Values estimated by a neural network:

At the ML-r²SCAN shifted to the HSE06 gap level, copper platinum oxide (Cu2PtO4) (P4122, #91) shows a RI at 589 nm (polarization ⊥ c) of 2.96.